Machine-learning estimates, not calculations

Within estimated r2SCAN, S migration by the interstitial mechanism in SnO2 [P42/mnm] (rutile, charge 0) is found to have a hopping barrier for long-range diffusion of 0.83 eV.

Within ML-HSE06, N on As's site next to N on As's site in zinc-blende BAs is found to have a defect-pair binding energy for N_As(-1) + N_As(-1) → N_As–N_As(-2) of 0.23 eV.

S on C's site next to interstitial Li in 4H-SiC was studied in ML-HSE06 (remark: shallow levels aren't counted), where its E(+3/+1) − E_VBM equals 1.7 eV.

S migration by the interstitial mechanism in ZrO2 [P21/c] (monoclinic, charge 0) was studied in estimated HSE06, where its migration barrier equals 1.82 eV.

Within surrogate HSE06, C on N's site next to F on N's site in wurtzite GaN is found to have a binding energy (positive if they attract) (Fermi level at the valence band's top) of 0.01 eV.

Within ML-predicted HSE06, substitutional lithium on the silicon sublattice beside aluminum on the silicon site in α-quartz SiO2 is found to have a complex binding energy for total charge -4 of -2.41 eV.

Within ML-estimated HSE06, the Ga_As-F_i complex in ZB GaAs is found to have a binding energy at E_F = the conduction band's bottom of -0.44 eV.

The Ga_Hf-O_Zr complex in HfZrO4 [Pc] (an ordered alloy) was studied in ML-HSE06, where its pair binding energy at total charge -6 equals -0.08 eV.

Within ML-HSE06, the N_i defect paired with a single La atom replacing Hf at nearest-neighbour distance in monoclinic HfO2 (remark: shallow levels aren't counted) is found to have a +2/+1 charge-state transition energy above the VBM of 1.24 eV.

Fe on the Si sublattice immediately neighbouring interstitial K in beta-Si3N4 [P63/m] was studied in ML-HSE06, where its neutral-state association energy equals 5.29 eV.

Within ML-estimated HSE06, one N atom in place of a host Ge atom directly beside the Na_Ge substitutional defect in germanium is found to have an energy gain upon N_Ge(0) + Na_Ge(-1) → N_Ge–Na_Ge(-1) of 2.3 eV.

Nb at a site normally held by In paired with one Mn atom in an interstitial position at nearest-neighbour distance in bixbyite In2O3 was studied in ML-HSE06 (remark: shallow levels aren't counted), where its (+5/+4) level measured from the valence band maximum equals 0.89 eV.

C on O's site next to Ca on Y's site in C-type Y2O3 was studied in estimated HSE06, where its binding energy of the pair in charge state -2 equals -0.32 eV.

Fe at a Hf site paired with a Cl atom at an interstitial site in hafnon (HfSiO4) was studied in surrogate HSE06 (remark: shallow levels aren't counted), where its +2/+1 level relative to the VBM equals 0.09 eV.

Within estimated HSE06, sulfur replacing an oxygen atom beside a beryllium atom occupying a titanium site in rutile TiO2 [P42/mnm] is found to have a binding energy at E_F = mid-gap of 0.83 eV.

C at an interstitial site and H at an interstitial site on neighbouring sites in β-Ga2O3 [C2/m] was studied in ML-predicted HSE06, where its defect-pair binding energy for C_i(0) + H_i(+1) → C_i–H_i(+1) equals 0.78 eV.

Within ML-HSE06, Re on the Zn sublattice and substitutional Sn on the Ga site on neighbouring sites in InGaZnO4 [P2/m] (an ordered alloy) is found to have a binding energy (attraction positive) for Re_Zn(+1) + Sn_Ga(+1) → Re_Zn–Sn_Ga(+2) of -0.33 eV.

Within estimated HSE06, Cl on O's site next to interstitial vanadium (V, which isn't a vacancy) in alpha-Al2O3 [R-3c] (remark: shallow levels aren't counted) is found to have a (+/0) level relative to the valence band maximum of 6.61 eV.

The K_La-Y_La complex in hexagonal La2O3 was studied in estimated HSE06, where its reaction energy gain for K_La(-2) + Y_La(0) → K_La–Y_La(-2) equals 0.13 eV.

Within surrogate HSE06, the Ga_Ca-Be_i pair in fluorite CaF2 (remark: shallow levels aren't counted) is found to have a transition level above valence band (+1/-1) of 7.66 eV.

C on Al's site next to Sc on Al's site in wurtzite AlN was studied in ML-estimated HSE06, where its pair binding energy (C_Al(+1) + Sc_Al(0) → C_Al–Sc_Al(+1)) equals 0.29 eV.

Within ML-predicted HSE06, diffusing N interstitials carrying total charge -3 in GeO2 (rutile) is found to have a migration barrier of 1.7 eV.

Arsenic migration by the vacancy mechanism in BeO [P63mc] (wurtzite, on O's site, paired with a vacancy of O, charge -1) was studied in estimated HSE06, where its kinetic barrier to long-range diffusion equals 5.19 eV.

Within ML-predicted HSE06, La substituting for Mg immediately neighbouring an interstitial Cl atom in MgO [Fm-3m] (remark: shallow levels aren't counted) is found to have a +1/0 charge-state transition energy above the VBM of 3.78 eV.